Estimates, from a fitted model

# ML-estimated Debye temperature [K]; ML-estimated linear thermal expansion coefficient [10⁻⁶/K]
KCu₃Ru₄O₁₂, 510 9
NdCuWO (Pbca), 268 9
Br₄HgNa₂, 123 36
Pr₃Eu₃Ho₂O₁₂, 369 8
NaCaCoO3 (P21/c), 450 14
PrH₃, 392 14
PdBMo, 437 9
TiMoFe, 431 8.0